A fitted model's guesses for materials that may not exist (not simulated directly).

Calculations on ScTiTaO6 (P42nm) with ML-hybrid DFT (HSE06) yield a real part of the refractive index of 2.2.

With ML-r2SCAN+U+rVV10 and HSE06, we obtain for Tl9Fe2Au3F30 (Cmce) a real part of the refractive index of 1.7.

Calculations on Ba4TiS4 (I-42m) with ML-hybrid DFT (HSE06) yield a real part of the refractive index of 2.8.

Calculations on Sn2TiGeO6 (Fm-3m) with ML-HSE06, of the electrons alone, at long wavelengths yield a real part of the refractive index of 2.5.

Calculations on BeF2 (P42/mnm) with ML-hybrid DFT (HSE06) yield a real part of the refractive index of 1.36.

With ML-DFT (r2SCAN), we obtain for PrOS (Cmce) a real part of the refractive index of 2.3.

With ML-HSE06, of the electrons alone, at long wavelengths, we obtain for Na3K3Lu4O9 (P21/m) a real part of the refractive index of 1.8.

With ML-hybrid DFT (HSE06), we obtain for Ca3S2Se (Immm) a real part of the refractive index of 2.2.

Calculations on La2HfCu2SiS7 (R-3) with ML-DFT (r2SCAN) yield a real part of the refractive index of 2.9.

Calculations on Sr2Al2O5 (C2/m) with ML-DFT (r2SCAN) yield a real part of the refractive index of 1.7.

Calculations on Co2PtO5 (C2/c) with ML-r2SCAN+U and HSE06 yield a real part of the refractive index of 2.8.

Calculations on FeNbO2F4 (P21/c) with ML-hybrid DFT (HSE06) yield a real part of the refractive index of 1.8.

With ML-PBEsol+U, we obtain for ZnSiNi2Sb2O10 (P-1) a real part of the refractive index of 2.1.

With ML-r2SCAN and r2SCAN+rVV10, we obtain for ordered SiTe1.5S0.5 (Cm) a real part of the refractive index of 2.5.

Calculations on Cs6OBr4 (P3121) with ML-hybrid DFT (HSE06) yield a real part of the refractive index of 1.63.

Calculations on Ba8GaAs5Br2 (Pban) with ML-r2SCAN and r2SCAN+rVV10 yield a real part of the refractive index of 2.7.

With ML-DFT (r2SCAN), we obtain for Sr2PdPb2O8 (C2/m) a real part of the refractive index of 2.2.

With ML-hybrid DFT (HSE06), we obtain for LiVF6 (Pm) a real part of the refractive index of 1.53.

Calculations on ErAgTe2O8 (C2/m) with ML-DFT (r2SCAN) yield a real part of the refractive index of 2.0.

With ML-hybrid DFT (HSE06), we obtain for AgGaGeSe4 (I-4) a real part of the refractive index of 2.6.

Calculations on SrHfTe3 (C2/m) with ML-r2SCAN and r2SCAN+rVV10 yield a real part of the refractive index of 3.0.

With ML-r2SCAN, of the electrons alone, at long wavelengths, we obtain for Hf4MgZr2Zn7O20 (P-1) a real part of the refractive index of 2.1.

Calculations on Ba5Hf8O21 (C2/c) with ML-hybrid DFT (HSE06) yield a real part of the refractive index of 1.9.

Calculations on C2H2O4Pb (P212121) with ML-DFT (r2SCAN) yield a real part of the refractive index of 1.8.

Calculations on Bi3Y5O12 (Ia-3d) with ML-hybrid DFT (HSE06) yield a real part of the refractive index of 2.1.

With ML-hybrid DFT (HSE06), we obtain for K2SrEu2P4O15 (P4/nbm) a real part of the refractive index of 1.67.

With ML-r2SCAN+U and HSE06, we obtain for Ni6V2O9 (R-3) a real part of the refractive index of 2.3.

Calculations on K2Se (Fm-3m) with ML-r2SCAN and r2SCAN+rVV10 yield a real part of the refractive index of 1.7.

Calculations on ordered In0.4Al0.6As (C2) with ML-hybrid DFT (HSE06) yield a real part of the refractive index of 3.0.

Calculations on Na3TlF6 (P31c) with ML-hybrid DFT (HSE06) yield a real part of the refractive index of 1.44.

Calculations on CeAl2TlBiAuSe7 (P21/m) with ML-hybrid DFT (HSE06) yield a real part of the refractive index of 2.7.

With ML-r2SCAN+U and HSE06, we obtain for Cu6SnTa6SiO22 (R-3) a real part of the refractive index of 2.3.